Q: What does an ML model of the study of adsorption in HSE06 (starting from r2SCAN's structures) give for a hexagonal TiNb4Cr3(10-10) slab (P6_3/mmc)?
A: The HSE06 adsorption energy of CO is -3.1 eV.

Q: What does ML-r2SCAN give for Ge(111) covered by LaSi?
A: The interface energy is -0.3 J/m^2.

Task: estimate the ML-r2SCAN+rVV10 result for single-layer phosphorene contacted by Cu(110).
Answer: unrelaxed work of separation W_sep 1.7 J/m^2

Task: estimate the ML model of a dielectric-dependent hybrid + SOC result for a PbHfO3/BaxSr1−xTiO3 (x = 0.5) heterostructure, coherently strained to (001)-oriented SrTiO3 (remark: this method failed a lab check).
Answer: ΔEc (second layer relative to the first layer) -0.4 eV

Q: What does ML-r2SCAN give for triclinic K3Li6CoRh2O12 (P-1)?
A: The mh* is 10 mₑ.

Q: What does ML-r2SCAN+rVV10 with HSE06 band edges give for single-layer GaTe contacted by TaN(100) (remark: this method failed a lab check)?
A: The n-type SBH is 0.5 eV.

Q: What does ML-r2SCAN give for BaSrNiRh (R3m)?
A: The ωp is 2.3 eV.

Q: What does ML-r2SCAN give for the (31-2) surface of Mg2PdSi2 (C2/m)?
A: The vacuum work function is 4.2 eV.

Task: estimate the ML-HSE06 result for monoclinic C7H7Br (P2_1).
Answer: predicted band gap Eg 4.4 eV

Task: estimate the ML-r2SCAN+rVV10 result for amorphous P67Ba33 oxynitride with 15% N (remark: a learned potential made the glass).
Answer: Young's modulus 47 GPa

Task: estimate the ML-r2SCAN result for a-Al2O3 covered by V3Sc, interfacial oxygen 4.5 nm⁻² (remark: a learned potential made the glass).
Answer: unrelaxed work of separation 2.9 J/m^2

Q: What does ML-r2SCAN give for orthorhombic Ba2ReO3N (Immm)?
A: The ωp is 3.2 eV.

Q: What does ML-r2SCAN give for tetragonal MgCuP4O8 (P4_2/mbc)?
A: The mean linear CTE at room temperature is 12 ppm/°C.

Q: What does ML-r2SCAN give for Ba3Hf2BPO7 (P-42m)?
A: The bulk elastic modulus is 124 GPa.

Q: What does ML-r2SCAN+rVV10 give for PtO2(110) (Pnnm) deposited on Lu2O3(100) (Ia-3) (remark: this method failed a lab check)?
A: The work of separation per unit area is 2.1 J/m^2.

Task: estimate the ML-r2SCAN+rVV10 result for amorphous Zn0.92Ga0.04Na0.04O (remark: a learned potential made the glass).
Answer: formation energy E_f -1.5 eV/atom

Q: What does ML-r2SCAN give for monoclinic Ta15Nb15VSi19 (P2_1/m)?
A: The mean linear CTE at room temperature is 6 ppm/°C.

Q: What does ML-r2SCAN give for a-HfO2 covered by Hf3Ta (remark: a learned potential made the glass; this method failed a lab check)?
A: The effective metal work function is 3.5 eV.

Q: What does ML-r2SCAN+rVV10 give for single-layer InSe contacted by Td-MoTe2?
A: The unrelaxed work of separation W_sep is 0.2 J/m^2.

Task: estimate the ML-HSE06 result for rhombohedral CaAgCl3 (R3c).
Answer: predicted band gap Eg 4.5 eV

Q: What does ML-r2SCAN give for orthorhombic Na2Ti2P2PdO12 (Pna2_1)?
A: The static k value is 18.

Task: estimate the ML-r2SCAN+rVV10 result for amorphous Au0.23B0.77 (density 2.156 g/cm³) (remark: a learned potential made the glass).
Answer: formation energy E_f 0.2 eV/atom

Q: What does ML-HSE06 give for monoclinic BaSP (P2_1/m)?
A: The predicted band gap Eg is 1.8 eV.

Task: estimate the ML-r2SCANh result for monoclinic TlAl2As3 (Cc) (remark: without LO-TO splitting).
Answer: highest-frequency Γ mode without LO–TO splitting 365 1/cm

Q: What does ML-r2SCAN+rVV10 give for FrAcS2 (R-3m)?
A: The effective mass of electrons is 0.5 mₑ.

Task: estimate the ML-r2SCAN result for NaCl-type LuN.
Answer: static k value 73

Task: estimate the ML-r2SCAN+rVV10 result for triclinic CaCdGeAs2 (P-1).
Answer: E_form -0.6 eV/atom

Task: estimate the ML-r2SCAN result for a rhombohedral LiAlSn4P2O11(10-14) slab (R-3m).
Answer: VBM depth below vacuum 5.6 eV

Task: estimate the ML-r2SCAN+rVV10 with HSE06 band edges result for a MoP2(111) (Cmc2_1)/ZnWO4(010) (P2/c) stack (remark: this method failed a lab check).
Answer: n-type SBH 0.5 eV

Q: What does ML-r2SCAN give for MgAl2 (P2/m)?
A: The E_form is 0.0 eV/atom.

Q: What does ML-r2SCAN+rVV10 with HSE06 band edges give for a Sn(100) (I4_1/amd)/ScNiSb(110) (F-43m) stack (remark: this method failed a lab check)?
A: The n-type SBH is 0.2 eV.

Task: estimate the ML-r2SCAN+rVV10 with HSE06 band edges result for single-layer phosphorene contacted by ZrTe2 (remark: this method failed a lab check).
Answer: n-type SBH 1.1 eV